At the ML-r²SCAN level, a neutral O vacancy in Sr2InAlO5 (Ima2) (O-rich) shows a formation energy E<sub>f</sub> of 4.21 eV.
According to ML-r2SCAN+U, a neutral O vacancy in CaWO4 (I41/a) (O-rich) has a formation energy E<sub>f</sub> of 5.70 eV.
According to ML-r²SCAN, a neutral La vacancy defect in tetragonal La<sub>4</sub>NbN<sub>5</sub> (I4) (La-rich) has a formation energy E<sub>f</sub> of 2.53 eV.
According to ML-r²SCAN, a neutral Ag vacancy defect in tetragonal Sr<sub>2</sub>AgCa<sub>4</sub>Ga<sub>3</sub> (P-4m2) (Ag-rich) has a formation energy E<sub>f</sub> of 0.59 eV.